Estimates from a network trained on simulations for real and hypothetical materials (not simulated directly).

We ran ML-r2SCAN+rVV10 with HSE06 band edges on the CaSb$_{2}$O$_{6}$(11$\bar{2}$0)/Nb$_{2}$O$_{5}$(001) heterojunction and found that its VBM of the film relative to the substrate is -0.61 eV.

When I-42d CuBS2(101) on R-3c TeO3(01-12), fit 2 is calculated with ML-r2SCAN+rVV10 with HSE06 band edges, the VBM of the film relative to the substrate is 2.30 eV.

We ran ML-r2SCAN+rVV10 with HSE06 band edges on the CuCl(100)/AgInTe$_{2}$(110) heterojunction and found that its VBM of the film relative to the substrate is -0.32 eV.

When the KCl(100)/HgCdTe$_{2}$(100) [zincblende (110)] heterojunction is calculated with ML-r2SCAN+rVV10 with HSE06 band edges, the VBM of the film relative to the substrate is -2.88 eV.

When the hexagonal Si$_{3}$N$_{4}$(0001)/trigonal La$_{2}$O$_{3}$(0001) heterojunction is calculated with ML-r2SCAN+rVV10 with HSE06 band edges, the VBM of the film relative to the substrate is 1.88 eV.

When the SnSe$_{2}$(0001)/GaP(110) heterojunction is calculated with ML-r2SCAN+rVV10 with HSE06 band edges, the VBM of the film relative to the substrate is -0.44 eV.

When the Na$_{2}$S$_{5}$(011)/YInO$_{3}$(10$\bar{1}$0) heterojunction is calculated with ML-r2SCAN+rVV10 with HSE06 band edges, the VBM of the film relative to the substrate is 1.25 eV.

When the MoSe$_{2}$(0001)/TiO$_{2}$(100) (P4$_{2}$/mnm) heterojunction is calculated with ML-r2SCAN+rVV10 with HSE06 band edges, the VBM of the film relative to the substrate is 2.72 eV.

We ran ML-r2SCAN+rVV10 with HSE06 band edges on the 6H SiC(0001)B/CaCl$_{2}$(010) heterojunction and found that its VBM of the film relative to the substrate is 2.02 eV.

When the LaYO$_{3}$(100)/cubic LaAlO$_{3}$(110) heterojunction is calculated with ML-r2SCAN+rVV10 with HSE06 band edges, the VBM of the film relative to the substrate is -0.11 eV.

When the MgAl$_{2}$Se$_{4}$(0001)/CaO(100) heterojunction is calculated with ML-r2SCAN+rVV10 with HSE06 band edges, the VBM of the film relative to the substrate is -0.10 eV.

We ran ML-r2SCAN+rVV10 with HSE06 band edges on the Ca$_{3}$SnO(100)/MgTiO$_{3}$(01$\bar{1}$2) heterojunction and found that its VBM of the film relative to the substrate is 5.19 eV.

When the CaPtO$_{3}$(010)/Ge(110) heterojunction is calculated with ML-r2SCAN+rVV10 with HSE06 band edges, the VBM of the film relative to the substrate is -1.79 eV.

When C2/m BiSe2(10-1) on I-42d CuInSe2(101) is calculated with ML-r2SCAN+rVV10 with HSE06 band edges, the VBM of the film relative to the substrate is -0.20 eV.

We ran ML-r2SCAN+rVV10 with HSE06 band edges on Pmc21 InGaN2(010) [wurtzite (10-10)] on I4/mmm Ba2HfS4(001) and found that its VBM of the film relative to the substrate is 0.42 eV.

When the t-ZrO$_{2}$(001)/tetragonal PbO(001) heterojunction is calculated with ML-r2SCAN+rVV10 with HSE06 band edges, the VBM of the film relative to the substrate is -3.50 eV.